Neural-network predictions for real and hypothetical materials (not first-principles results).

compound, theory, remark, electron barrier [eV]
NbSe2/monolayer GaTe junction, ML-r2SCAN+rVV10 with HSE06 band edges, this method failed a lab check, 1.7
monolayer ZrNCl on Ru(11-20), ML-r2SCAN+rVV10 with HSE06 band edges, this method failed a lab check, 0.0
monolayer h-BN on Co(0001), ML-r2SCAN+rVV10 with HSE06 band edges, this method failed a lab check, 2.1
W(100)/monolayer Sb2Te3 junction, ML-r2SCAN+rVV10 with HSE06 band edges, this method failed a lab check, -0.1
Au(110)/monolayer WSe2 junction, ML-r2SCAN+rVV10 with HSE06 band edges, this method failed a lab check, 0.7
Sn(101)/monolayer PtTe2 junction, ML-r2SCAN+rVV10 with HSE06 band edges, this method failed a lab check, 0.7
Mo(111)/monolayer GaS junction, ML-r2SCAN+rVV10 with HSE06 band edges, this method failed a lab check, 1.0
ZrN(100)/monolayer PtS2 junction, ML-r2SCAN+rVV10 with HSE06 band edges, this method failed a lab check, 0.9
Sn(101)/monolayer WSSe (S side down) junction, ML-r2SCAN+rVV10 with HSE06 band edges, this method failed a lab check, 0.5
Nb(110)/monolayer GeS junction, ML-r2SCAN+rVV10 with HSE06 band edges, this method failed a lab check, 1.1
Ag(110)/monolayer Bi2Se3 junction, ML-r2SCAN+rVV10 with HSE06 band edges, this method failed a lab check, -0.9
W(111)/monolayer InSe junction, ML-r2SCAN+rVV10 with HSE06 band edges, this method failed a lab check, 1.0
Rh(111)/monolayer BiOCl junction, ML-r2SCAN+rVV10 with HSE06 band edges, this method failed a lab check, -0.1
Mo(111)/monolayer SnO junction, ML-r2SCAN+rVV10 with HSE06 band edges, this method failed a lab check, 1.8
HfTe2/monolayer MoSi2N4 junction, ML-r2SCAN+rVV10 with HSE06 band edges, this method failed a lab check, 1.2
Y(10-10)/monolayer arsenene junction, ML-r2SCAN+rVV10 with HSE06 band edges, this method failed a lab check, 1.3